Machine-learning estimates for possibly hypothetical materials

crystal & theory & remark & work of separation [J/m²] \\
\hline
bilayer CdMoTeO6 & ML-r2SCAN+rVV10 & this method failed a lab check & 0.554 \\
InBr$_3$ homobilayer & ML-r2SCAN+rVV10 & this method failed a lab check & 0.176 \\